Estimated by a model fitted to DFT

crystal, symmetry, case, method, result
hafnium(IV) oxide, Pca2_1, Be–Mn complex (Be_Hf–Mn_Hf), ML-predicted DFT-HSE06, "binding energy (neutral pair from neutral constituents, positive if bound) 0.97 eV"
4H-carborundum, P6_3mc, defect pair of Br at the C position and an interstitial vanadium atom, ML-DFT-HSE06, "binding energy ((Br_C-vanadium_i)³⁺ formed from Br_C²⁺ + vanadium_i⁺, positive if bound) 0.1 eV"